{"formula": "NiW2S4", "sg": "C2/m", "xc": "ML-r²SCAN", "F_vib(600 K) [meV per atom]": -95}
{"formula": "Pb6H24Cl6Te3Sb", "sg": "P-1", "xc": "ML-r2SCAN+SOC", "SOC-corrected r2SCAN band gap [eV]": 1.41}
{"formula": "BaGa4O7", "sg": "Pnma", "case": "at 300 K", "xc": "ML-r²SCAN", "v_median of heat-carrying phonons [km/s]": 1.65}
{"formula": "Sr3CaLa2Nb2O12", "sg": "P-1", "xc": "ML-r2SCAN shifted to the HSE06 gap", "Δn at 589 nm": 0.027}
{"formula": "Ba2LiInFeS5", "sg": "C2/c, no. 15", "xc": "ML-r2SCAN+rVV10 and HSE06", "Δn": 0.122}
{"formula": "NaCuIn2Se4", "sg": "I-4, no. 82", "case": "(101) surface plane, from the bulk band edges", "xc": "ML-r²SCAN", "E_vac − E_CBM [eV]": 4.46}
{"formula": "Be4Zn2Ni6Ge9Te15", "sg": "R-3, no. 148", "xc": "ML-r²SCAN", "hole eff. mass (c direction) [m0]": 0.71}
{"formula": "InSn2S4", "sg": "Pnma, no. 62", "xc": "ML-r2SCAN+rVV10", "bulk modulus −V(∂P/∂V) [GPa]": 39}